Compound, Space group, Method, Result
rhombohedral ordered Cd₀.₅Zn₀.₅Te₀.₇₅S₀.₂₅, R3̄m, ML-DFT-HSE06, optical dielectric constant 7.01
KSmPdO3, C2/m, ML-DFT-r2SCAN, ε_elec from r2SCAN 4.95